Rough figures, taken from calculations and perturbed at random

Within approximate DFT-HSE06, a nearest-neighbor Al_Hf–N_O pair in HfO2 (hafnium oxide) [Pca2_1] is found to have a pair binding energy for Al_Hf^- + N_O^- -> (Al_Hf–N_O)^2- (positive = bound) of -0.51 eV.
Al on Zr's site next to Cl on O's site in monoclinic ZrO2 [P21/c] was studied in approximate DFT-HSE06, where its acceptor ionization energy (0/−) equals 5.22 eV.